crystal, symmetry, theory, solar energy absorption of an opaque layer [%]
AuWHfSc, F-43m, ML-r2SCAN meta-GGA, 39.1
Pd6Co2Sc2Mg3O, P4/mmm, ML-r2SCAN meta-GGA, 40.7
GaCa2Ge2, C2/m, ML-r2SCAN meta-GGA, 51.7
Co4FeCe, F-43m, ML-r2SCAN meta-GGA, 37.2
SmHg3, P63/mmc, ML-r2SCAN meta-GGA, 31.1
GaNb2C, P63/mmc, ML-r2SCAN meta-GGA, 46.8
InPb3Te4, Pm-3m, ML-r2SCAN meta-GGA, 45.4
InRuAs, Pnma, ML-r2SCAN meta-GGA, 49.4
NbTiSe4, C2/m, ML-r2SCAN+rVV10, 57.5
YCoB, Pnma, ML-r2SCAN meta-GGA, 47.8
NiIr2, C2/m, ML-r2SCAN meta-GGA, 24.2
InLa2Rh, P63/mmc, ML-r2SCAN meta-GGA, 45.5